Formula & Theory & Remark & Predicted Tauc gap [eV] \\
\hline
amorphous As46Ti9Se20Te25 & ML-r2SCAN with HSE06's shift & a learned potential made the glass; this method failed a lab check & 0.99 \\